Values estimated by a neural network for real and hypothetical materials (not simulated directly)

With ML-HSE06, we obtain for a (10-1)-oriented surface of Y₁₇Bi₃HF₅₉ (Pm, No. 6) (from the bulk band edges) an ionization energy of 8.9 eV.
With ML-r²SCAN, we obtain for the Fe-Sn compound Fe₅Sn₂ (C2/m, No. 12) an estimated bandgap of 0.0 eV.
Calculations on a La₂Sn₅/AlP(001) stack with ML-r²SCAN yield an energy per unit interface area of 0.3 J/m^2.
With ML-r²SCAN, we obtain for Cs3SCl (Pnma) an E_f of -1.6 eV/atom.
Calculations on amorphous Zn69B21Ti10 oxide with ML-r2SCAN+rVV10 (remark: a learned potential made the glass) yield a Young's modulus E of 86 GPa.
With ML-r²SCAN, we obtain for a (001)-oriented surface of Co-Ni-Ir compound Co₂NiIr (Cmcm, No. 63) a surface energy of 2.3 J/m^2.
With ML-r2SCAN+U, we obtain for Rb3Al7Fe6P5O35 (P-1) a modulus of elasticity in shear of 36 GPa.
Calculations on barium lutetium lithium selenide (BaLuLiSe₃) (Cmcm, No. 63) with ML-r²SCAN yield a r2SCAN electronic dielectric constant of 5.6.